Machine-learning estimates, not calculations

ML-hybrid DFT (HSE06) predicts that Sn incorporated on the Ga sublattice next to Ta incorporated on the In sublattice (SnGa–TaIn) in InGaZnO$_{4}$ [#10] (alloy in an ordered configuration) has a complex binding energy for E$_{F}$ at the CBM (energy cost of separating the pair) of -0.47 eV.
estimated hybrid DFT (HSE06) gives N incorporated on the O sublattice next to Re incorporated on the Zr sublattice (NO–ReZr) in ordered Hf$_{0.5}$Zr$_{0.5}$O$_{2}$ [#7] (alloy in an ordered configuration) a complex binding energy for (N$_{O}$-Re$_{Zr}$)$^{2-}$ from N$_{O}^{-}$ + Re$_{Zr}^{-}$ (energy cost of separating the pair) of 0.03 eV.
ML-estimated hybrid DFT (HSE06) gives H at an interstitial site next to Na at an interstitial site (H$_{i}$–Na$_{i}$) in diamond (C) (remark: shallow levels aren't counted) a trap level E$_{t}$ − E$_{v}$ (2+/+) of 0.4 eV.
ML-estimated DFT (r2SCAN) gives Sb hopping between interstitial positions in BeO [#186] (wurtzite, +5 charge state) a migration barrier of 4.15 eV.
estimated hybrid DFT (HSE06) predicts that W incorporated on the Ti sublattice next to an O monovacancy (WTi–VO) in rutile TiO$_{2}$ has a complex binding energy for (W$_{Ti}$-V$_{O}$)$^{-}$ from W$_{Ti}^{-}$ + V$_{O}^{0}$ (energy cost of separating the pair) of 0.46 eV.
ML-estimated hybrid DFT (HSE06) predicts that Ba incorporated on the Mg sublattice next to I incorporated on the O sublattice (BaMg–IO) in MgO [#225] has a complex binding energy for E$_{F}$ at the CBM (energy cost of separating the pair) of 0.78 eV.
estimated hybrid DFT (HSE06) gives Pd incorporated on the Si sublattice next to a native C interstitial (Pd$_{Si}$–C$_{i}$) in 4H-SiC a complex binding energy for (Pd$_{Si}$-C$_{i}$)$^{2-}$ from Pd$_{Si}^{2-}$ + C$_{i}^{0}$ (energy cost of separating the pair) of 1.67 eV.
ML-estimated hybrid DFT (HSE06) predicts that I incorporated on the O sublattice next to a native O interstitial (I$_{O}$–O$_{i}$) in m-HfO$_{2}$ (remark: shallow levels aren't counted) has a trap level E$_{t}$ − E$_{v}$ (+/-) of 2.48 eV.
estimated hybrid DFT (HSE06) gives an Al monovacancy next to Li at an interstitial site (V$_{Al}$–Li$_{i}$) in θ-Al$_{2}$O$_{3}$ a complex binding energy for (V$_{Al}$-Li$_{i}$)$^{2-}$ from V$_{Al}^{3-}$ + Li$_{i}^{+}$ (energy cost of separating the pair) of 3.39 eV.
estimated DFT (r2SCAN) predicts that Ge migration by the interstitial mechanism in Ga2O3 [C2/m] (β-phase, charge 0) has a migration barrier of 0.58 eV.
ML-estimated hybrid DFT (HSE06) predicts that F incorporated on the As sublattice next to an As monovacancy (FAs–VAs) in zinc-blende GaAs [#216] has a complex binding energy for (F$_{As}$-V$_{As}$)$^{0}$ from F$_{As}^{+}$ + V$_{As}^{-}$ (energy cost of separating the pair) of 1.16 eV.
ML-estimated hybrid DFT (HSE06) gives Ga incorporated on the B sublattice next to C at an interstitial site (Ga$_{B}$–C$_{i}$) in BN [#216] a complex binding energy for (Ga$_{B}$-C$_{i}$)$^{0}$ from Ga$_{B}^{0}$ + C$_{i}^{0}$ (energy cost of separating the pair) of 0.51 eV.